compound  symmetry  theory  result
Sc3Cu4Bi  R-3m  ML-DFT (r2SCAN)  unscreened plasma energy of the conduction electrons 3.09 eV
VNi4Co3  P2  ML-DFT (r2SCAN)  bulk modulus 221 GPa
Ca8PdN4  R-3m  ML-r2SCAN+rVV10  ε″ (interband, 2 eV) 4.85
Cs4Ga5Te2Se5  P-1  ML-r2SCAN+rVV10  Ranganathan–Ostoja-Starzewski anisotropy index 1.11